- Nb3Te/GaAs (110) contact: ML-r²SCAN interface energy 0.58 J/m²
- amorphous Hf59La26Y10Ti5 oxide: ML-r²SCAN+rVV10 (remark: a learned potential made the glass) formation energy -3.76 eV/atom
- amorphous Si58Al33Ti9 oxide: an ML model of a learned potential density 2.40 g/cm³
- Ga2SiTe24As12 (100) (space group Cmm2), from the bulk band edges: ML-r²SCAN+rVV10 ionization potential 5.01 eV